| compound | functional | remark | valence band offset ΔE<sub>v</sub> (positive if lower in In<sub>0.0625</sub>Al<sub>0.4375</sub>Ga<sub>0.5</sub>As<sub>0.5</sub>P<sub>0.5</sub>) [eV] |
|---|---|---|---|
| Al<sub>0.5625</sub>Ga<sub>0.4375</sub>As<sub>0.875</sub>P<sub>0.125</sub>/In<sub>0.0625</sub>Al<sub>0.4375</sub>Ga<sub>0.5</sub>As<sub>0.5</sub>P<sub>0.5</sub> heterojunction, coherently strained to (001)-oriented GaAs | ML-HSE06+SOC | this method failed a lab check | 0.06 |